Estimates for ideal, clean interfaces

ML-r²SCAN+rVV10 predicts that tetragonal Zr₂Ni(101) covered by cubic MgAg(111) has a work of separation of 2.57 J/m2.
ML-r²SCAN+rVV10 predicts that Cmcm BaPdS2(110) on Amm2 BaTiO3(010) has a work of separation of 0.67 J/m2.
ML-r²SCAN+rVV10 gives orthorhombic NiSi(111) covered by hexagonal TaB₂(101̄2) a work of separation of 4.04 J/m2.
ML-r²SCAN+rVV10 gives hexagonal Zn(101̄0) covered by cubic Ba₃SnO(110) a work of separation of 1.03 J/m2.
ML-r²SCAN+rVV10 gives orthorhombic Zn₂SnO₄(100) [spinel (110)] covered by hexagonal Y₅Ge₃(101̄0) (remark: this method failed a lab check: work of separation) a work of separation of 3.17 J/m2.
ML-r²SCAN+rVV10 gives Pd(001)/MoC(101̄1) (remark: this method has passed no lab check, and failed one on pairs that react) a work of separation of 4.33 J/m2.
ML-r²SCAN+rVV10 gives hexagonal Ti₂AlC(0001) covered by cubic Fe(110) a work of separation of 4.75 J/m2.
ML-r²SCAN+rVV10 predicts that Fe(110)/MgCO₃(101̄4) (remark: this method failed a lab check: a work of adhesion's change between two substrates) has a work of separation of 0.64 J/m2.
ML-r²SCAN+rVV10 gives orthorhombic SrCO₃(001) covered by orthorhombic CaTi₂O₄(010) (remark: this method failed a lab check: work of separation) a work of separation of 1.28 J/m2.
ML-r²SCAN+rVV10 gives cubic YMg(100) covered by L12 TmIn₃(110) a work of separation of 2.31 J/m2.
ML-r²SCAN+rVV10 gives Be(0001)/ZrSiO₄(100) (remark: this method failed a lab check: a work of adhesion's change between two substrates) a work of separation of 0.82 J/m2.
ML-r²SCAN+rVV10 predicts that monoclinic Ga₂O₃(100) covered by hexagonal Hf(101̄1) (remark: this method failed a lab check: work of separation) has a work of separation of 3.26 J/m2.
ML-r²SCAN+rVV10 gives Fm-3m HfB12(100) on Cmc21 K2Se3(010) (remark: this method failed a lab check: work of separation) a work of separation of 1.95 J/m2.
ML-r²SCAN+rVV10 predicts that rhombohedral Ti₂O₃(112̄0) covered by hexagonal Co(0001) has a work of separation of 2.65 J/m2.
ML-r²SCAN+rVV10 gives rhombohedral RbLaS₂(101̄4) covered by cubic GaN(100) a work of separation of 2.13 J/m2.
ML-r²SCAN+rVV10 predicts that hexagonal Hf₃Al₃C₅(0001) covered by L12 ThRh₃(111) has a work of separation of 3.7 J/m2.
ML-r²SCAN+rVV10 predicts that orthorhombic CaZrO₃(100) covered by cubic GaN(110) has a work of separation of 1.81 J/m2.
ML-r²SCAN+rVV10 gives orthorhombic PbO(100) covered by monoclinic Pt₃Si(111̄) (remark: this method failed a lab check: work of separation) a work of separation of 0.88 J/m2.
ML-r²SCAN+rVV10 gives rhombohedral CaPdF₆(011̄2) covered by rhombohedral CdCN₂(112̄0) a work of separation of 0.85 J/m2.
ML-r²SCAN+rVV10 predicts that Pm-3m NdCd(100) on Cmcm Gd3NbO7(010) (remark: this method failed a lab check: work of separation) has a work of separation of 1.83 J/m2.
ML-r²SCAN+rVV10 gives hexagonal MoS₂(0001) covered by CsCl-type ErMg(100) (remark: this method failed a lab check: work of separation) a work of separation of 1.99 J/m2.
ML-r²SCAN+rVV10 gives orthorhombic Cu₂GeTe₃(010) covered by tetragonal Nb₅Se₄(100) a work of separation of 0.44 J/m2.
ML-r²SCAN+rVV10 gives cubic BaSnO₃(110) covered by cubic Fe(100) (remark: this method failed a lab check: work of separation) a work of separation of 2.19 J/m2.
ML-r²SCAN+rVV10 predicts that Pnma SnSe(100) on P42/mnm NiF2(100) has a work of separation of 0.39 J/m2.
ML-r²SCAN+rVV10 predicts that triclinic HfZrO₄(001) [baddeleyite (001)] covered by orthorhombic K₂Se₃(010) has a work of separation of 0.67 J/m2.
ML-r²SCAN+rVV10 predicts that Pb(001) on NaCl(001) (rock salt structure) (remark: this method failed a lab check: a work of adhesion's change between two substrates) has a work of separation of 0.23 J/m2.
ML-r²SCAN+rVV10 predicts that orthorhombic SrCaSn(100) covered by MgCu2-type ZrW₂(111) (remark: this method failed a lab check: work of separation) has a work of separation of 2.15 J/m2.
ML-r²SCAN+rVV10 predicts that tetragonal CsAgO(110) covered by cubic SrTl(110) (remark: this method failed a lab check: work of separation) has a work of separation of 0.85 J/m2.
ML-r²SCAN+rVV10 gives tetragonal TiGa₃(112) covered by body-centered cubic Ta(100) a work of separation of 3.59 J/m2.
ML-r²SCAN+rVV10 gives face-centered cubic Au(110) covered by orthorhombic NiGe(101) a work of separation of 2.36 J/m2.
ML-r²SCAN+rVV10 predicts that P63/mmc Mg(10-10) on Pm-3m ScPt(110) has a work of separation of 1.85 J/m2.
ML-r²SCAN+rVV10 predicts that rhombohedral Ba₃Nb₂O₈(0001) covered by orthorhombic Ru₂Si(001) (remark: this method failed a lab check: work of separation) has a work of separation of 0.74 J/m2.